# Properties predicted by machine learning (not first-principles results)

Compound, Method, Remark, Electron barrier from the first layer into the second [eV]
GaAs/Al0.8125Ga0.1875As0.4375Sb0.5625 on GaSb(001), ML-HSE06+SOC, this method failed a lab check, 0.94